These calculated values have been blurred a little, so none is exact

- monoclinic ZrO2 in P21/c, Ga on Zr's site next to interstitial F: approximate DFT-HSE06 (remark: the host may rearrange around F_i(0); F_i can rearrange into a lower defect) association energy for neutral pair from neutral constituents (positive means attraction) 2.15 eV
- AlN, substitutional carbon on the nitrogen site paired with substitutional germanium on the aluminum site: approximate DFT-HSE06 association energy for C_N′ + Ge_Al^• -> (C_N-Ge_Al)^× (positive means attraction) 1.75 eV
- rutile TiO2, vacancy-mediated chlorine diffusion on the oxygen sublattice, charge state +3: approximate DFT-r2SCAN ΔEm for 3D migration 1.81 eV
- alpha-quartz SiO2, substitutional aluminum on the silicon site paired with interstitial copper: approximate DFT-HSE06 (remark: the host may rearrange around Al_Si–Cu_i(-2)) transition level ε(0/2-) measured down from the CBM 0.82 eV